Predictions of a model fitted to DFT for real and hypothetical materials:

Formula & Space group & System & Theory & Result \\
\hline
orthorhombic Mg3TcN4 & Pmn21, #31 & neutral N vacancy, under nitrogen-rich conditions & ML-r2SCAN meta-GGA & formation energy 2.29 eV \\
Mn3Pd4In & Pmma & - & ML-DFT (PBEsol) & electrical resistivity at 300 K 18.2 micro-ohm cm \\